Estimates, from a fitted model

Columns: ML-estimated melting point [kelvins]; ML-estimated shear modulus [GPa]; ML-estimated heat of formation [eV per atom]
GeSb: 716 23.7 -0.02
Ce-Rh-Sn compound Ce26Rh8Sn9: 1264 21.8 -0.76
europium bromide (EuBr3): 879 11.0 -2.03
Co0.9Pd0.1Se0.99O0.006: 1181 34.4 -0.34
copper iodide (CuI2): 649 8.8 -0.23
thallium chloride (TlCl3): 437 6.1 -0.82
Ce3Al5: 1579 39.8 -0.51
TbGeCl7: 538 7.5 -1.69
strontium barium ruthenium oxide (Sr0.8Ba1.2RuO4): 1796 61 -2.39
europium carbide (EuC3): 1621 37.9 -0.15
ZnAg4Ge2S7: 1090 18.3 -0.41
BrF: 250 6.0 -0.58
Eu2PCl: 1628 24.8 -1.99
Dy-Ru-In compound Dy6Ru2In (Immm, #71): 1302 30.3 -0.44
Li2SiSe3: 939 13.4 -1.03
CeSb2Ir: 1842 44.6 -0.87
K3TbSbAs: 1159 12.0 -0.79
CaCu2: 981 24.4 -0.13
sodium cerium oxide (Na8CeO6): 1287 34.9 -2.01
potassium beryllium nickel bromide (KBe2NiBr7): 760 7.3 -1.25
Zr-Mg compound ZrMg2: 1223 36.4 -0.08
gallium carbide (Ga2C): 1156 76 0.12
ScBr3: 1009 10.0 -1.99
TmInCu4: 1269 53 -0.31
chromium sulfide (Cr3S8): 1184 40.7 -0.67
KSnI3: 618 6.9 -0.96
rubidium ytterbium fluoride (RbYbF4): 1315 25.4 -3.89
ZnGa2GeSe6 (R3, #146): 1141 22.0 -0.68
NMn2: 1545 88 -0.38
GaGe3Pt7: 1289 48.3 -0.49
praseodymium bismuth oxide (PrBiO3): 1662 39.0 -2.48
F: 78.0 3.52 -0.22